ML estimates for materials that may not exist (not simulated directly):

Formula, Symmetry, System, Theory, Remark, Result
LaNi3 on SiGe(001), -, -, ML-r2SCAN, -, interface energy -0.91 J/m²
Sc12Al2Ag5Bi11S5, "C2/m, #12", -, ML-r2SCAN, -, plasma energy in r2SCAN 1.89 eV
MnCo2BeSi2, "Cmmm, #65", (010)-oriented surface, ML-r2SCAN, -, surface energy 1.75 J/m2
CsKCa6Si2As2, "P2/m, #10", -, ML-r2SCAN, -, shear modulus 12.5 GPa
Nd2HoHf3Cl3O9, P-1, -, ML-r²SCAN+rVV10, -, shear modulus 48.8 GPa
amorphous W0.51Si0.49O2.117N0.262, -, -, ML-r²SCAN+rVV10, a learned potential made the glass, Young's modulus 57 GPa
Sr5TaMnP11, "Pmc21, #26", -, ML-r2SCAN, -, shear modulus 31.6 GPa
Pnma Sb2S3(100) on Pa-3 RuS2(100), -, -, ML-r²SCAN+rVV10 with HSE06 band edges, -, valence offset (film less substrate) 0.01 eV
c-BN (001) contacted by TiPt8, -, -, ML-r²SCAN with HSE06 band edges, this method failed a lab check, electron barrier 3.53 eV
amorphous Te oxynitride with 20% N, -, -, ML-r2SCAN, a learned potential made the glass, formation energy -1.23 eV/atom
Mg3NiO4, Pm-3m, "Mg and Ni on each other's sites, charge: 0", ML-r²SCAN+U, -, energy to exchange two nearby atoms 0.13 eV
amorphous 71SrO·29HfO2, -, -, ML-r²SCAN with HSE06's shift, a learned potential made the glass; this method failed a lab check, estimated Tauc gap 4.64 eV
CsAgMgS2, "P2/c, #13", -, ML-r²SCAN+rVV10, -, energy of formation -1.18 eV/atom
amorphous Sb67Al33 oxynitride with 36% N, -, -, an ML model of a learned potential, -, density 4.74 g/cm³
W3Se2S4, "Cm, #8", point defect W_i, ML-HSE06, further charges may be stable, transition level above valence band (+1/0) 1.09 eV
amorphous 80.2SiO2·9.9Sc2O3·9.9MgO, -, -, ML-r2SCAN, a learned potential made the glass, estimated gap with tail states 4.38 eV
Li3Cd4VS8, "P-4, #81", -, ML-r2SCAN, -, static permittivity 9.9
SbPoBr, "I-42d, #122", temperature: 300, ML-r²SCAN+rVV10, -, mean lattice thermal conductivity with one isotope of each element at 300 K by the Boltzmann equation in r2SCAN 0.83 W/(m K)
Y8As4PS3, "R-3m, #166", -, ML-r2SCAN, -, shear modulus 60 GPa
MgIrIn, Fddd, (101) surface, ML-r2SCAN, -, work function 4.03 eV
LiGe3AsTe5, R3m, Se on As's site, ML-DD-RSH-CAM, further charges may be stable, transition level above valence band (+1/0) 0.42 eV
CaCr6Ge6, "P6/mmm, #191", (30-31)-oriented surface, ML-r2SCAN, -, surface energy 1.37 J/m2
ScPt (111) [Pm-3m]/GaAs (110) [F-43m] interface, -, -, ML-r²SCAN+rVV10, this method failed a lab check, work of separation 1.87 J/m²
amorphous 60Bi2O3·40PbO, -, -, ML-r²SCAN with HSE06's shift, a learned potential made the glass; this method failed a lab check, estimated Tauc gap 2.86 eV
Ca3MgNiGe, F-43m, -, ML-r2SCAN, -, energy of formation -0.28 eV/atom
W2Mg3Pd2, "C2/m, #12", -, ML-r2SCAN, -, energy of formation -0.17 eV/atom
Rb14Al2RuPt7, I-4, -, ML-r²SCANh, -, energy of formation -0.11 eV/atom
Lu2Zr4Ga3C3, "Cmcm, #63", (310)-oriented surface, ML-r2SCAN, -, work function 3.60 eV
"WS2 (0001) [P63/mmc]/C (110) [Fd-3m] interface, coincidence cell 4", -, -, ML-r²SCAN+rVV10, this method failed a lab check, work of separation 0.34 J/m²
Cu3NbTe4, "P-43m, #215", "point defect H_i, in the growth that favours it most", ML-r²SCAN+rVV10 with HSE06 band edges, further charges may be stable, formation energy with Fermi level in mid gap 1.87 eV
PbZr0.25Ge0.75O3/NaSbO3 on KNbO3(001), -, -, an ML model of a dielectric-dependent hybrid with spin–orbit coupling, this method failed a lab check, electron barrier from the first layer into the second -1.59 eV
KTaSi2O7, "P4bm, #100", -, ML-r²SCANh, -, estimated band gap 5.65 eV